# ML estimates for known or invented materials (not simulated directly)

orthorhombic BeMg₄O₂₅Si₁₀ (Ccc2) / ML-r2SCAN meta-GGA / electronic dielectric permittivity ε_el (r2SCAN meta-GGA): 2.2
trigonal BaF₉MoNi₂ (P-31m) / ML-r2SCAN+U and HSE06 / high-frequency dielectric constant: 2.4